Machine-learning estimates, not calculations

| Formula | Symmetry | System | Functional | Remark | Result |
|---|---|---|---|---|---|
| silicon | - | interstitial Si atom paired with the Na interstitial at nearest-neighbour distance | estimated HSE06 | shallow levels aren't counted | E(0/-1) − E_VBM 0.93 eV |
| wurtzite GaN | P63mc | interstitial Mn in the first coordination shell of one Sc atom in place of a host Ga atom | estimated HSE06 | - | equilibrium binding energy at mid-gap 0.31 eV |
| wurtzite ZnO | - | niobium substituting for zinc paired with a Cu_i interstitial | ML-estimated HSE06 | - | binding energy evaluated at mid-gap -1.09 eV |
| Al2O3 | R-3c | Mg migration by the interstitial mechanism, corundum, charge 0 | estimated r2SCAN | - | rate-limiting migration barrier 1.91 eV |
| 3C-SiC | F-43m | Ge occupying one Si site and Al substituting for Si side by side | ML-HSE06 | - | binding energy (positive if they attract) (between neutral defects) -0.05 eV |
| InGaZnO4 | P2/m | vacancy on the Ga sublattice as a nearest neighbour of the Na-on-In substitution, an ordered alloy | surrogate HSE06 | - | binding energy (attraction positive) for Na_In(-1) + v_Ga(0) → Na_In–v_Ga(-1) 0.92 eV |
| zircon, ZrSiO4 | - | Ba_Zr-F_i pair | ML-estimated HSE06 | shallow levels aren't counted | location of ε(-1/-2) above the valence band edge 2.34 eV |
| α-quartz SiO2 | - | interstitial N beside O on the Si site | ML-HSE06 | shallow levels aren't counted | E(-2/-3) − E_VBM 6.72 eV |
| HfO2 | Pca21 | vacant O site as a nearest neighbour of In at a site normally held by Hf | ML-predicted HSE06 | - | reaction energy gain for In_Hf(-1) + v_O(-1) → In_Hf–v_O(-2) 0.88 eV |
| bulk 2H-WSe2 | - | Lu_W-Ta_W pair | surrogate HSE06 | shallow levels aren't counted | transition level above valence band (-1/-2) 0.8 eV |
| alpha-quartz GeO2 | P3121 | extra Cr atom between lattice sites adjacent to substitutional Cu on the Ge site | ML-HSE06 | - | association energy for Cu_Ge(-1) + Cr_i(+2) → Cu_Ge–Cr_i(+1) 3.3 eV |
| hafnon, HfSiO4 | - | nearest-neighbor pair of substitutional W on the Hf sublattice and B replacing a Hf atom | ML-estimated HSE06 | - | defect-pair binding energy for B_Hf(-1) + W_Hf(+2) → B_Hf–W_Hf(+1) 1.12 eV |
| rhombohedral LaAlO3 | - | Cl on O's site next to interstitial H | ML-predicted HSE06 | - | E_B (neutral) 2.52 eV |
| HfZrO4 | Pc | mobile interstitial Ga, q = -1, ordered ferroelectric | ML-estimated r2SCAN | - | migration barrier 1.14 eV |
| bixbyite Sc2O3 | - | interstitial Zr atoms [+4] | ML-estimated r2SCAN | - | migration barrier 2.37 eV |
| sinoite (Si2N2O) | - | nitrogen vacancy next to interstitial copper | estimated HSE06 | shallow levels aren't counted | transition level above valence band (+1/0) 2.12 eV |